ML-DFT (r2SCAN) gives Ta₄NbS₈ (tantalum niobium sulfide) (P6₃/mmc) a bulk modulus of 97 GPa.
ML-DFT (r2SCAN) predicts that SnCoAs₂ (tin cobalt arsenide) (P4/nmm) has a bulk modulus of 79 GPa.